# Approximate values from a learned model

Task: estimate the ML-r²SCAN+rVV10 with HSE06 band edges result for a substitutional La impurity at the Hg site in CuHg2AlSe4 (space group I-4, tetragonal) (remark: further charges may be stable).
Answer: transition level ε(+1/0) measured from the VBM 0.84 eV

Task: estimate the ML-r²SCAN+rVV10 with HSE06 band edges result for a substitutional Al impurity at the Mg site in Y2MgSe4 (space group Fd-3m, cubic) (remark: further charges may be stable).
Answer: transition level ε(+1/0) measured from the VBM 2.15 eV

Q: What does ML-r²SCAN with HSE06 band edges give for an O-site vacancy in CaZrTa2O8 (space group P2, monoclinic) (remark: further charges may be stable)?
A: The transition level ε(+1/0) measured from the VBM is 4.20 eV.

Task: estimate the ML-r²SCAN with HSE06 band edges result for a substitutional Al impurity at the Mg site in columbite-type MgNb2O6 (remark: further charges may be stable).
Answer: transition level ε(+1/0) measured from the VBM 4.30 eV

Q: What does ML-HSE give for a substitutional Cl impurity at the O site in CaO2 (space group C2/c, monoclinic) (remark: further charges may be stable)?
A: The transition level ε(+1/0) measured from the VBM is 1.54 eV.

Task: estimate the ML-HSE result for a substitutional Li impurity at the Hg site in Hg2P2O7·2H2O (space group P-1, triclinic) (remark: further charges may be stable).
Answer: transition level ε(+1/0) measured from the VBM 0.15 eV

Task: estimate the ML-r²SCAN with HSE06 band edges result for a F self-interstitial in La3SiN4F (space group Pnma, orthorhombic) (remark: further charges may be stable).
Answer: transition level ε(+1/0) measured from the VBM 0.46 eV

Q: What does ML-r²SCAN with HSE06 band edges give for an As-site vacancy in RbIn4As3Te2 (space group P-4m2, tetragonal) (remark: further charges may be stable)?
A: The transition level ε(+1/0) measured from the VBM is 0.56 eV.

Task: estimate the ML-DD-RSH-CAM result for La on Sr's site in SrLaAgS3 (space group Pnma) (remark: further charges may be stable).
Answer: transition level ε(+1/0) measured from the VBM 2.92 eV

Q: What does ML-HSE give for P on Si's site in SiO2 (space group P3221) (remark: further charges may be stable)?
A: The transition level ε(+1/0) measured from the VBM is 6.05 eV.

Q: What does ML-HSE give for a substitutional Zr impurity at the Sc site in ScAlO3 (space group Pnma, orthorhombic) (remark: further charges may be stable)?
A: The transition level ε(+1/0) measured from the VBM is 5.72 eV.

Task: estimate the ML-DD-RSH-CAM result for a substitutional Cl impurity at the S site in ullmannite-type BiIrS (remark: further charges may be stable).
Answer: transition level ε(+1/0) measured from the VBM 1.29 eV

Q: What does ML-r²SCAN+rVV10 with HSE06 band edges give for a N-site vacancy in C5H5AgClN3O3 (space group P21212, orthorhombic) (remark: further charges may be stable)?
A: The transition level ε(+1/0) measured from the VBM is 0.78 eV.

Task: estimate the ML-DD-RSH-CAM result for Fe on Zn's site in MgZn7O8 (space group P3m1) (remark: further charges may be stable).
Answer: transition level ε(+1/0) measured from the VBM 3.36 eV

Task: estimate the ML-r²SCAN+rVV10 with HSE06 band edges result for a N-site vacancy in SnO2(N2O4) (space group P21/c, monoclinic) (remark: further charges may be stable).
Answer: transition level ε(+1/0) measured from the VBM 1.74 eV

Q: What does ML-DD-RSH-CAM give for Ho on Ca's site in Ca5CdO6 (space group C2/m) (remark: further charges may be stable; 4f levels left out)?
A: The transition level ε(+1/0) measured from the VBM is 6.06 eV.